A fitted model's guesses for possibly hypothetical materials (not simulated directly):

Q: What does ML-r²SCAN give for YV2Ga5 (I4/mmm, #139)?
A: The permittivity at 633 nm (ε1) is 6.

Task: estimate the ML-r²SCAN result for Ca3GaMn2 (C2/m, #12).
Answer: permittivity at 633 nm (ε1) -5

Task: estimate the ML-r²SCAN result for LaCoSi3 (I4mm, #107).
Answer: permittivity at 633 nm (ε1) 4

Q: What does ML-r²SCAN give for Pt2PdAl (P4/mmm)?
A: The permittivity at 633 nm (ε1) is 3.

Task: estimate the ML-r²SCAN result for Sc3P2Sr (P2, #3).
Answer: permittivity at 633 nm (ε1) 4

Task: estimate the ML-r²SCAN result for Ca2Au4Sc3Bi (P-4m2).
Answer: permittivity at 633 nm (ε1) -2

Q: What does ML-r²SCAN give for CoGeW10 (P-3m1, #164)?
A: The permittivity at 633 nm (ε1) is 4.

Q: What does ML-r²SCAN give for Sr2Ni3P3 (Immm, #71)?
A: The permittivity at 633 nm (ε1) is 0.

Task: estimate the ML-r²SCAN result for MnCoPd2Pt4 (Amm2).
Answer: permittivity at 633 nm (ε1) -11

Q: What does ML-r²SCAN give for In5Pd4Zn2 (C2/m)?
A: The permittivity at 633 nm (ε1) is -12.

Task: estimate the ML-r²SCAN result for Sr2Pt4Cu3 (Cmce, #64).
Answer: permittivity at 633 nm (ε1) -3

Task: estimate the ML-r²SCAN result for HfZn2Nb (P4/mmm, #123).
Answer: permittivity at 633 nm (ε1) 1

Task: estimate the ML-r²SCAN result for LiRuMg4 (I4/mcm, #140).
Answer: permittivity at 633 nm (ε1) -3

Task: estimate the ML-r²SCAN result for Nd6Ga9Ni6Ag4 (P21/c, #14).
Answer: permittivity at 633 nm (ε1) -3

Task: estimate the ML-r²SCAN result for Sc4IrPt3 (Pmmm, #47).
Answer: permittivity at 633 nm (ε1) -7

Task: estimate the ML-r²SCAN result for In2Cu5Ni5Au4 (P-6m2, #187).
Answer: permittivity at 633 nm (ε1) -8

Q: What does ML-r²SCAN give for TiVAg3Sn (I4/mcm, #140)?
A: The permittivity at 633 nm (ε1) is 3.

Task: estimate the ML-r²SCAN result for Ga8YTe3Se3 (R-3m, #166).
Answer: permittivity at 633 nm (ε1) 11

Task: estimate the ML-r²SCAN result for LaRhIrSnP (P4/nmm, #129).
Answer: permittivity at 633 nm (ε1) 3

Q: What does ML-r²SCAN give for Mg4ZnAl3 (I4/mmm, #139)?
A: The permittivity at 633 nm (ε1) is -29.

Task: estimate the ML-r²SCAN result for Sc5SiPd6 (P63/mmc, #194).
Answer: permittivity at 633 nm (ε1) -3

Task: estimate the ML-r²SCAN result for Sr2YRh4Nb3 (P-4m2, #115).
Answer: permittivity at 633 nm (ε1) 4

Q: What does ML-r²SCAN give for Ga8Zr (I4/mmm, #139)?
A: The permittivity at 633 nm (ε1) is -31.

Task: estimate the ML-r²SCAN result for SrSc2Pt7B2 (R-3m, #166).
Answer: permittivity at 633 nm (ε1) -3